Estimates, from a fitted model

ML-estimated static dielectric constant of Ba₅ZnGe₂W₂O₁₆ is 13 at RT.
-- ML-estimated elastic stiffness constant C11 of GaNaS₂ is 100 GPa
As discussed, the ML-estimated mean atomic volume of SmB₅BrO₁₁ is 14.98 Å³.
Near room temperature, the ML-estimated a-axis lattice constant of Cr₂Na₃Cl₉ (P6₃/mmc, no. 194) is 6.46 ångströms.
Using F₂Xe₀.₉₈Eu₀.₀₂? Its ML-estimated Debye θ is 138 K.
As discussed, the ML-estimated formation enthalpy of Zn₃EuNa₆I₁₄ is -1.3 eV/atom.
The ML-estimated formation enthalpy associated with LiCsSe₆ is -0.52 eV/atom.
<!-- K₂Si₂Se₅ ML-estimated thermal conductivity: 1.45 W m⁻¹ K⁻¹ -->